Estimates for ideal, clean interfaces

According to ML-predicted r²SCAN+rVV10, Pnma IrSi(010) on I-42d CuInS2(101) (remark: this method failed a lab check: work of separation) has a work of separation of 1.76 J/m^2.
At the ML-predicted r²SCAN+rVV10 level, Fm-3m DyH2(111) on P63/mmc WSe2(0001) (remark: this method failed a lab check: work of separation) shows a work of separation of 0.63 J/m^2.
According to ML-predicted r²SCAN+rVV10, P-6m2 MoP(10-10) on F-43m SiC(110) (remark: this method failed a lab check: work of separation) has a work of separation of 2.79 J/m^2.
At the ML-predicted r²SCAN+rVV10 level, 413 MAX phase AlTi4N3(0001)/CsCl-type YbIn(100) shows a work of separation of 3.37 J/m^2.
According to ML-predicted r²SCAN+rVV10, Cmcm TlI(111) on I-42m Cu2ZnGeSe4(101) has a work of separation of 0.38 J/m^2.
According to ML-predicted r²SCAN+rVV10, TiSi2(010) [Cmcm]/β-CdUO4(010) (remark: this method failed a lab check: work of separation) has a work of separation of 2.09 J/m^2.
According to ML-predicted r²SCAN+rVV10, P-6m2 ZrTe(10-11) on Pm-3m MgAu(110) has a work of separation of 1.84 J/m^2.
At the ML-predicted r²SCAN+rVV10 level, rutile RuO2(101)/monoclinic ZnSiO3(100) (remark: this method failed a lab check: work of separation) shows a work of separation of 1.27 J/m^2.
At the ML-predicted r²SCAN+rVV10 level, MAX-phase Ti2AlN(0001)/bcc Ra(110) shows a work of separation of 1.62 J/m^2.
According to ML-predicted r²SCAN+rVV10, tetragonal TiAl3(001)/orthorhombic Rh2O3(100) (remark: this method failed a lab check: work of separation) has a work of separation of 4.29 J/m^2.
At the ML-predicted r²SCAN+rVV10 level, Pm-3m Pd3Sn(111) on P42/mnm MoO2(101) shows a work of separation of 1.9 J/m^2.
According to ML-predicted r²SCAN+rVV10, Pnma PbBr2(100) on Fm-3m GeTe(100) has a work of separation of 0.2 J/m^2.
At the ML-predicted r²SCAN+rVV10 level, hexagonal Ti5Si3(0001)/hexagonal ZnS(10-10) [4H polytype] (remark: this method failed a lab check: work of separation) shows a work of separation of 1.78 J/m^2.
According to ML-predicted r²SCAN+rVV10, Cu3Au(111) on BeO(10−10) (wurtzite structure) (remark: this method failed a lab check: a work of adhesion's change between two substrates) has a work of separation of 0.64 J/m^2.
At the ML-predicted r²SCAN+rVV10 level, monoclinic Co2Al9(001)/brownmillerite Ba2In2O5(100) (remark: this method failed a lab check: work of separation) shows a work of separation of 2.68 J/m^2.
According to ML-predicted r²SCAN+rVV10, hexagonal NiSb(10-11)/fcc Pd(100) has a work of separation of 3.49 J/m^2.
At the ML-predicted r²SCAN+rVV10 level, L12 ThRh3(100)/cubic SrCl2(110) (remark: this method failed a lab check: work of separation) shows a work of separation of 0.9 J/m^2.
According to ML-predicted r²SCAN+rVV10, cubic CsCl(100)/antifluorite Li2O(111) has a work of separation of 0.26 J/m^2.
According to ML-predicted r²SCAN+rVV10, trigonal PtSe2(0001)/α-ThSiO4(100) (remark: this method failed a lab check: work of separation) has a work of separation of 0.47 J/m^2.
According to ML-predicted r²SCAN+rVV10, cubic TmAu(111)/tetragonal TaO2(101) has a work of separation of 2.28 J/m^2.
According to ML-predicted r²SCAN+rVV10, cubic ScS(100)/SiO2(001) [P41212] (remark: this method failed a lab check: work of separation) has a work of separation of 2.03 J/m^2.
According to ML-predicted r²SCAN+rVV10, Cu3Au(111) on Sn-ended Ti2SnC(0001) (211 MAX structure) (remark: this method has passed no lab check, and failed one on pairs that react) has a work of separation of 2.38 J/m^2.
At the ML-predicted r²SCAN+rVV10 level, tetragonal Zr3Te(101)/tetragonal ZnGeAs2(101) (remark: this method failed a lab check: work of separation) shows a work of separation of 2 J/m^2.
According to ML-predicted r²SCAN+rVV10, Hf(0001) on C-ended Ti3AlC(001) (antiperovskite structure) (remark: this method has passed no lab check, and failed one on pairs that react) has a work of separation of 3.73 J/m^2.